Approximate values: calculated results with some random noise added.

[approximate r2SCAN] The change in the band offsets of In0.5Ga0.5P relative to GaAs for N in place of As or P at the interface of In0.5Ga0.5P on GaAs(001) (1.56×10¹⁴ per cm²) is about 0.00 eV.
For O in an interfacial interstitial site of the Ge-on-Si(110) heterostructure (1.59 x 10^14 cm^-2), approximate r2SCAN gives the shift in the band lineup of Ge with respect to Si as about 0.0 eV.
Applied to Pb in place of Ge or Si at the interface of Ge on Si(110) (0.8×10¹⁴ per cm²), approximate r2SCAN gives the shift in the band lineup of Ge with respect to Si as -0.02 eV.
Note on C substituting for Ge or Si at the Si0.75Ge0.25/Si(001) heterointerface (1.69 x 10^14 cm^-2) (remark: the alloy is an ordered stand-in): band offset shift (Si0.75Ge0.25 − Si) with approximate HSE06 is 0.01 eV.
For reference, the approximate HSE06 change in the band offsets of In0.5Al0.5P relative to In0.5Ga0.5P for substitutional Sb on the P site at the In0.5Al0.5P/In0.5Ga0.5P(001) interface (1.55 x 10^14 cm^-2) is 0.02 eV.
In the approximate r2SCAN description of C substituting for Ge or Si at the Si0.5Ge0.5/Si(111) heterointerface (0.65 x 10^14 cm^-2) (remark: the alloy is an ordered stand-in), the band offset shift (Si0.5Ge0.5 − Si) is 0.0 eV.
Going by approximate r2SCAN, the change in the band offsets of Al0.25Ga0.75As relative to GaAs for a substitutional Sc impurity (Al or Ga site) at the Al0.25Ga0.75As/GaAs(001) interface (0.78 x 10^14 cm^-2) should be -0.02 eV.
Evaluating the shift in the band lineup of Ge with respect to Si for substitutional Sn on Ge or Si sites at the Ge/Si(110) interface (1.59 x 10^14 cm^-2) with approximate r2SCAN gives about 0.0 eV.
When substitutional O on the As site at the AlAs/GaAs(001) interface (1.56 x 10^14 cm^-2) (remark: a nearly equal site gives another shift) is treated with approximate HSE06, the change in the band offsets of AlAs relative to GaAs is 0.0 eV.
In approximate r2SCAN, the change in the band offsets of In0.5Al0.5As relative to In0.5Ga0.5As associated with Sc substituting for Al, Ga or In at the In0.5Al0.5As/In0.5Ga0.5As(001) interface (0.72 x 10^14 cm^-2) is 0.02 eV.
Turning to substitutional Al on the Ga site at the InAs/GaSb(001) interface (0.66 x 10^14 cm^-2), the approximate r2SCAN change in the band offsets of InAs relative to GaSb amounts to about 0.01 eV.
Checked the approximate r2SCAN change in the band offsets of In0.5Al0.5As relative to In0.5Ga0.5As for B substituting for Al, Ga or In at the In0.5Al0.5As/In0.5Ga0.5As(001) interface (0.72 x 10^14 cm^-2) and got about 0.01 eV.
If you need the band offset shift (GaP − Si) for N in place of Si at the interface of GaP on Si(001) (1.69×10¹⁴ per cm²) (remark: another sort of site lies lower), approximate r2SCAN gives 0.0 eV.
As for Sc substituting for Al, Ga or In at the In0.5Al0.5P/In0.5Ga0.5P(001) interface (0.78 x 10^14 cm^-2), the change in the band offsets of In0.5Al0.5P relative to In0.5Ga0.5P with approximate r2SCAN comes out at 0.03 eV.
For interstitial Cl at the In0.5Ga0.5As/InP(001) interface (1.43 x 10^14 cm^-2) (remark: a nearly equal site gives another shift), approximate r2SCAN gives the change in the band offsets of In0.5Ga0.5As relative to InP as about -0.12 eV.
